Output of a DFT surrogate for known or invented materials (not calculations)

* Y3NiIn2Ga3 (P-62m): ML-r2SCAN charge-current spin polarization Pj 9 %